Output of a DFT surrogate for known or invented materials.

We ran ML-r2SCAN meta-GGA on PdSr2Si3 [Fmmm] and found that its volume-normalized absorption cross section of a small nanosphere in water (700–1350 nm) is 9.3 μm²/μm³. When Na2GeB2O6 [R-3] is calculated with ML-r²SCAN shifted to the HSE06 gap, the absorption threshold for vertical transitions at α = 1 μm⁻¹ is 6.75 eV. When MoNb2Ni2O8 [C2/c] is calculated with ML-r²SCAN+U shifted to the HSE06 gap, the direct absorption coefficient at 589 nm is 5.7 per μm. When Sn2Cr4Ti2Se9 [P2] is calculated with ML-r2SCAN meta-GGA, the Fermi-level spin polarization magnitude is 70.5 %. When SnAsO4 [Aem2] is calculated with ML-HSE06 hybrid DFT, the magnetic moment per atom is 0.000 Bohr magnetons per atom. When ReBPO5 [C2/c] is calculated with ML-r2SCAN meta-GGA, the average volume per atom is 10.6 Å3/atom. When a (10-11)-oriented SrAs2O6 surface [P-31m] is calculated with ML-r2SCAN meta-GGA, the isotropic part of the surface stress tensor (positive for tension) is 1.20 N/m. We ran ML-r²SCAN+rVV10 shifted to the HSE06 gap on Ba3Br5F [Cmmm] and found that its direct absorption coefficient at 589 nm is 0.0 per μm.